Read every value below as a machine-learned estimate of what the stated method would give, not as a calculation or measurement. Some random noise has been added.

The predicted binding energy (separated minus paired, all defects neutral) for the Ru interstitial as a nearest neighbour of a single vanadium atom replacing Si in SiGe, ordered as zinc blende (the real alloy is random), using ML-predicted HSE06, is 1.34 eV.
The value we adopt for the ML-predicted HSE06 total binding energy (energy released on assembling the neutral cluster from isolated neutral defects) of the dopant-decorated vacancy BGa2V in Ge is about 1.3 eV.
The pair dissociation energy (energy needed to split the neutral pair into isolated neutral defects) for a complex of a single Mo interstitial and an extra H atom between lattice sites at nearest-neighbour separation in Ge (Fd-3m), according to ML-predicted HSE06, is 1.60 eV.
System: germanium containing Ta at an interstitial site and substitutional S as nearest neighbours; functional: ML-predicted HSE06; binding energy (separated minus paired, all defects neutral): 1.7 eV.
